Estimated by a model fitted to DFT

P63/mmc PdTe(10-10) on Fm-3m ErSb(100) by ML-predicted r²SCAN+rVV10 -> work of separation 0.73 J/m²
cubic VN(100) on tetragonal BaNb4O6(001) by ML-predicted r²SCAN+rVV10 -> work of separation 2.32 J/m²
hexagonal Ti(0001) on antiperovskite Sr3BiN(110) by ML-predicted r²SCAN+rVV10 (remark: this method failed a lab check: work of separation) -> work of separation 1.19 J/m²
B2 HoRh(110) on hexagonal Pt2Si3(0001) by ML-predicted r²SCAN+rVV10 -> work of separation 3.25 J/m²
Fm-3m HgPo(100) on R-3m RbNdO2(0001) by ML-predicted r²SCAN+rVV10 (remark: this method failed a lab check: work of separation) -> work of separation 0.62 J/m²
cubic TaIr3(100) on orthorhombic ZrPtGe(100) by ML-predicted r²SCAN+rVV10 -> work of separation 5.42 J/m²
cubic CoSi2(111) on cubic BaF2(111) by ML-predicted r²SCAN+rVV10 (remark: this method failed a lab check: work of separation) -> work of separation 0.66 J/m²
L12 VIr3(110) on TaN(10-10) (P-62m) by ML-predicted r²SCAN+rVV10 -> work of separation 4.94 J/m²